{"formula": "monoclinic V2Cr2In3RbCl12", "sg": "C2", "xc": "ML-r2SCAN", "shear modulus G [GPa]": 8.0}
{"formula": "rhombohedral Al2GaAg2", "sg": "R-3m", "xc": "ML-r2SCAN", "shear modulus G [GPa]": 33.1}